Properties predicted by machine learning (not first-principles results):

[ML-RPBE] FeMn₅Y₂(100) surface (I4/mmm): energy of hydrogen adsorption with the revised Perdew–Burke–Ernzerhof (RPBE) functional = -0.72 eV
[ML-RPBE] Ca₆In₈Si₃Ag₈Au₃(011) surface (Pm): energy of hydrogen adsorption with the revised Perdew–Burke–Ernzerhof (RPBE) functional = -0.21 eV
[ML-DFT-r2SCAN] ordered Hf₀.₅Zr₀.₅Se(101̄1) surface (P6̄m2): S adsorption energy (r2SCAN) = -3.31 eV
[ML-DFT-r2SCAN] ScSiSb(001) surface (P4/nmm): F adsorption energy (r2SCAN) = -0.84 eV
[ML-RPBE] La3Co3P3N2O (Pmmn), (001) surface: CO adsorption energy (RPBE) = -0.89 eV
[ML-DFT-r2SCAN] Ta₆PdTe(121̄) surface (P2₁/m): O adsorption energy (r2SCAN) = -2.72 eV
[ML-RPBE] Sr₃Zn₄Sn₄(011) surface (Immm): OH adsorption energy (RPBE) = -1.01 eV
[ML-RPBE] BaIr₈P₄(231) surface (I4/m): energy of oxygen adsorption with the revised Perdew–Burke–Ernzerhof (RPBE) functional = 0.07 eV
[ML-RPBE] Ni₃MoSi₄(011) surface (Pm): CO adsorption energy (RPBE) = -1.28 eV
[ML-RPBE] Pd2AuBi (P4/mmm), (102) surface: energy of hydrogen adsorption with the revised Perdew–Burke–Ernzerhof (RPBE) functional = -0.02 eV
[ML-DFT-r2SCAN] In3SnS2 (Immm), (011) surface: Cl adsorption energy (r2SCAN) = -0.83 eV
[an ML model of the study of adsorption in HSE06 (starting from r2SCAN's structures)] Ca₄TiO₆(112̄0) surface (R3̄c): ΔE_H* (HSE06) = 0.18 eV
[ML-RPBE] CdS₂(100) surface (Pa3̄): energy of nitrogen adsorption with the revised Perdew–Burke–Ernzerhof (RPBE) functional = 2.00 eV
[ML-DFT-r2SCAN] Ca₂NiIr₆(101̄0) surface (P3̄m1): H adsorption energy (r2SCAN) = -0.88 eV
[ML-DFT-r2SCAN] HgNiN (Pnma), (100) surface: r²SCAN adsorption energy of OH = 0.64 eV
[an ML model of the study of adsorption in HSE06+D4 (starting from r2SCAN's structures)] BiPaO₄(010) surface (Pnna): E_ads of OH (HSE06+D4) = 2.05 eV
[ML-RPBE] Nd₂LuPt₂(011̄2) surface (R3̄): energy of oxygen adsorption with the revised Perdew–Burke–Ernzerhof (RPBE) functional = -2.86 eV
[ML-BEEF-vdW, on RPBE's structures] Zr₅AsSb₃(101̄0) surface (P6₃/mcm): H adsorption energy (BEEF-vdW) = -0.93 eV
[ML-RPBE] InPd (P4/nmm), (001) surface: COOH adsorption energy (RPBE) = -0.01 eV
[ML-RPBE] La2Ir4PtGe3 (P4mm), (001) surface: CO adsorption energy (RPBE) = -1.16 eV
[an ML model of the study of adsorption in HSE06+D4 (starting from r2SCAN+rVV10's structures)] ordered GeSe₀.₂Te₀.₈(010) surface (P2₁/c): O adsorption energy (HSE06+D4) = 1.49 eV
[an ML model of the study of adsorption in HSE06+D4 (starting from r2SCAN+rVV10's structures)] calcium thioaluminate(101) surface (Pnma): E_ads of CO (HSE06+D4) = -0.69 eV
[an ML model of the study of adsorption in HSE06+D4 (starting from r2SCAN's structures)] KTa₁₂C₈Se₈(0001) surface (P3m1): O adsorption energy (HSE06+D4) = 2.38 eV
[ML-RPBE] Y₄CN(0001) surface (R3̄m): energy of nitrogen adsorption with the revised Perdew–Burke–Ernzerhof (RPBE) functional = -1.98 eV
[ML-DFT-r2SCAN] FeGa (I41/amd), (112) surface: F adsorption energy (r2SCAN) = -0.77 eV
[ML-RPBE] LaIr₂Cu₂Zr(110) surface (Cmmm): energy of oxygen adsorption with the revised Perdew–Burke–Ernzerhof (RPBE) functional = -1.45 eV
[ML-DFT-r2SCAN] Ti2Co6B (Fm-3m), (111) surface: Cl adsorption energy (r2SCAN) = -2.15 eV
[ML-RPBE] InCr₆Te₈(0001) surface (P3̄m1): energy of nitrogen adsorption with the revised Perdew–Burke–Ernzerhof (RPBE) functional = 1.22 eV
[an ML model of the study of adsorption in HSE06+D4 (starting from r2SCAN's structures)] SbVO₅(170) surface (Cmcm): E_ads of OH (HSE06+D4) = 1.73 eV
[ML-RPBE] Hf2V3Ge4 (P21/c), (010) surface: OOH adsorption energy (RPBE) = 1.93 eV
[ML-RPBE] Mg14MnAl (Amm2), (100) surface: energy of sulfur adsorption with the revised Perdew–Burke–Ernzerhof (RPBE) functional = -1.96 eV
[an ML model of the study of adsorption in HSE06 (starting from r2SCAN's structures)] Hf₂ZrO₂(211) surface (P4/mbm): ΔE_H* (HSE06) = -1.23 eV